Estimated by a model fitted to DFT

| compound | functional | remark | result |
|---|---|---|---|
| Pnma PdGe(101) on P6/mmm ZrB2(11-20) | ML-r²SCAN+rVV10 | - | work of interfacial separation 3.13 J m-2 |
| Ba3SnO(100)/Cu2ZnSnS4(100) interface | ML-r²SCAN+rVV10 | this method failed a lab check: work of separation | work of interfacial separation 2.19 J m-2 |
| Re(0001) on TaN(001) (rock salt structure) | ML-r²SCAN+rVV10 | this method has passed no lab check, and failed one on pairs that react | work of separation (WoS) 3.84 J m-2 |
| V2AlC(0001)/Ti2C(111) interface | ML-r²SCAN+rVV10 | - | work of interfacial separation 5.31 J m-2 |
| Cr(100)/Mo(110) interface | ML-r²SCAN+rVV10 | - | work of interfacial separation 3.89 J m-2 |
| Fe(100)/cubic SrZrO3(100) interface | ML-r²SCAN+rVV10 | this method failed a lab check: work of separation | work of interfacial separation 2.47 J m-2 |
| PrH2(110)/MgBe2N2(10-11) interface | ML-r²SCAN+rVV10 | this method failed a lab check: work of separation | work of interfacial separation 0.82 J m-2 |
| Fm-3m Cu(100) on P21/c Ag2SiS3(001) | ML-r²SCAN+rVV10 | this method failed a lab check: work of separation | work of interfacial separation 1.28 J m-2 |
| RuAl(110)/TiB2(10-11) interface | ML-r²SCAN+rVV10 | - | work of interfacial separation 4.66 J m-2 |
| Pt(001) on Hf-ended HfB2(0001) (aluminium diboride structure) | ML-r²SCAN+rVV10 | this method has passed no lab check, and failed one on pairs that react | work of separation (WoS) 6.98 J m-2 |
| PdGa(111)/Hf2N2S(0001) interface | ML-r²SCAN+rVV10 | this method failed a lab check: work of separation | work of interfacial separation 1.65 J m-2 |
| SiSe2(110)/monoclinic Al2O3(100) interface | ML-r²SCAN+rVV10 | - | work of interfacial separation 0.23 J m-2 |
| ZrN(100)/YbSi2(11-21) interface | ML-r²SCAN+rVV10 | - | work of interfacial separation 1.69 J m-2 |
| Nb3Si2(110)/VN(100) interface | ML-r²SCAN+rVV10 | - | work of interfacial separation 2.82 J m-2 |
| Rb2TeCl6(111)/Cu2O(111) interface | ML-r²SCAN+rVV10 | - | work of interfacial separation 0.58 J m-2 |
| V3B4(001)/CuCrO2(1-102) interface | ML-r²SCAN+rVV10 | this method failed a lab check: work of separation | work of interfacial separation 2.54 J m-2 |